Surrogate-model predictions

A complex of gallium-site calcium and gallium-site lithium in GaAs (gallium arsenide) was studied in ML-HSE06, where its binding energy (positive if they attract) (Ca_Ga(-1) + Li_Ga(0) + h⁺ → Ca_Ga–Li_Ga(0)) equals 0.47 eV.